Properties predicted by machine learning for real and hypothetical materials (not first-principles results).

According to ML-r2SCAN, Rh2Ga9 in Pc has an ωp of 3.06 eV. According to ML-r²SCAN, quasi-harmonic to first order, Ag32B3C3 in C2/c has a mean linear thermal expansion coefficient at 300 K from r2SCAN of 18.7 ×10⁻⁶ K⁻¹. According to ML-r2SCAN, WRh3Al2 in P4/mmm has an estimated bandgap energy of 0.00 eV. According to ML-r2SCAN, Ca3Al2Se6 in R3 has a K0 of 33.2 GPa. At the ML-HSE06 level, a-Ge0.79Sc0.15La0.06O1.73N0.11 (remark: a learned potential made the glass) shows an estimated bandgap energy with band tails included of 4.30 eV. At the ML-r2SCAN level, a Ta7AlNi16PdPt7(101) slab in Pmm2 shows a work function of 4.84 eV. According to ML-r²SCAN with HSE06 band edges, calcium incorporated on the scandium sublattice (Ca_Sc) in Ba3Sc4O9 in R-3m (remark: further charges may be stable) has an acceptor level (-1/0) above Ev of 0.72 eV. According to ML-r2SCAN, InAs(001) covered by HfNi2Si2 has an interface energy per unit area of 0.96 J m-2.